ML-r2SCAN+U gives K3MnF5 [I4/mcm] an estimated E_gap of 4.4 eV.
ML-HSE06 on a learned potential's paths gives Sr migration by the interstitial mechanism in SrLa2B10O19 [C2] (charge: 2, path: the easiest) a migration energy ΔEm of 2.3 eV.